Properties predicted by machine learning for possibly hypothetical materials:

When C₁₂Rb₂₄B₂F₈NdK₅O₂₁ in R32 is calculated with ML-r2SCAN+rVV10, the hole mass (in the ab plane) is 16.5 m_e.

When Ra₄MnTeSe₆ in P6₃mc is calculated with ML-DFT-r2SCAN, the hole mass (in the ab plane) is 3.8 m_e.

When FeNbSbO6 in P42nm is calculated with ML-r2SCAN+U, the hole mass (in the ab plane) is 20.4 m_e.

We ran ML-r2SCAN+rVV10 on MgI₂ (magnesium diiodide) in P3̄m1 and found that its hole mass (in the ab plane) is 1.59 m_e.

We ran ML-DFT-r2SCAN on CaMnGe in P4/nmm and found that its hole mass (in the ab plane) is 0.33 m_e.

We ran ML-r2SCAN+rVV10 on Tl6CdI4Br4 in R-3 and found that its hole mass (in the ab plane) is 1.15 m_e.

We ran ML-DFT-r2SCAN on Zn₃CdSi₆Hg₂As₁₂ in P6₃/mmc and found that its hole mass (in the ab plane) is 0.38 m_e.

We ran ML-DFT-r2SCAN on Ra2InO3F in I4mm and found that its hole mass (in the ab plane) is 0.65 m_e.

We ran ML-DFT-r2SCAN on CsAcS2 in P63/mmc and found that its hole mass (in the ab plane) is 1.93 m_e.

We ran ML-r2SCAN+U on K2MgO2 in I4/mmm and found that its hole mass (in the ab plane) is 3.8 m_e.

We ran ML-r2SCAN+rVV10 on SrPbS₂ in P4/mmm and found that its hole mass (in the ab plane) is 0.167 m_e.

When K₂Na₃Ca₂BiAs₂ in P4mm is calculated with ML-r2SCAN+rVV10, the hole mass (in the ab plane) is 0.74 m_e.

We ran ML-r2SCAN+rVV10 on KZrNaI₆ in P3̄1c and found that its hole mass (in the ab plane) is 5.6 m_e.

We ran ML-DFT-r2SCAN on KTl₂Al₃F₁₂ in R3̄m and found that its hole mass (in the ab plane) is 11.1 m_e.

We ran ML-DFT-r2SCAN on Sc₂V₁₂Sn₃S₂₇ in I4̄m2 and found that its hole mass (in the ab plane) is 8.1 m_e.

We ran ML-r2SCAN+rVV10 on ordered Mg₀.₂Zn₀.₈Se in I4̄ and found that its hole mass (in the ab plane) is 0.78 m_e.

We ran ML-DFT-r2SCAN on K₃GdSb₂S₆ in P3̄m1 and found that its hole mass (in the ab plane) is 1.00 m_e.

When Ca₃Sc₂TeO₉ in P6₃mc is calculated with ML-DFT-r2SCAN, the hole mass (in the ab plane) is 2.09 m_e.

When CaGa₂SnN₄ in I4̄2m is calculated with ML-DFT-r2SCAN, the hole mass (in the ab plane) is 1.61 m_e.

We ran ML-DFT-r2SCAN on Rb₂RaNp₂O₇ in I4/mmm and found that its hole mass (in the ab plane) is 2.52 m_e.

When In₂SiTe in I4̄2d is calculated with ML-r2SCAN+rVV10, the hole mass (in the ab plane) is 0.45 m_e.

We ran ML-r2SCAN+rVV10 on NaInSnTe₄ in I4̄ and found that its hole mass (in the ab plane) is 0.89 m_e.

When NaCaHBr2 in P4/nmm is calculated with ML-DFT-r2SCAN, the hole mass (in the ab plane) is 3.9 m_e.

When ordered Cs₁.₅K₁.₅As in R3̄m is calculated with ML-r2SCAN+rVV10, the hole mass (in the ab plane) is 2.73 m_e.

When NaMnF₂ in P3̄m1 is calculated with ML-r2SCAN+rVV10, the hole mass (in the ab plane) is 7.5 m_e.

When YPS4 in I41/acd is calculated with ML-DFT-r2SCAN, the hole mass (in the ab plane) is 2.22 m_e.

We ran ML-DFT-r2SCAN on CsAsP₂O₈ in P3̄ and found that its hole mass (in the ab plane) is 4.1 m_e.

When CaZn₁₄NiO₁₆ in P4/mmm is calculated with ML-r2SCAN+U, the hole mass (in the ab plane) is 1.79 m_e.

We ran ML-DFT-r2SCAN on Na₇TaO₆ in R3 and found that its hole mass (in the ab plane) is 15.9 m_e.

When Cs3YSb2O6 in P-3m1 is calculated with ML-DFT-r2SCAN, the hole mass (in the ab plane) is 1.30 m_e.

When Hg₂ZnF₆ in P4₂/ncm is calculated with ML-DFT-r2SCAN, the hole mass (in the ab plane) is 2.77 m_e.

When NaGdSe2 in R-3m is calculated with ML-r2SCAN+rVV10, the hole mass (in the ab plane) is 0.83 m_e.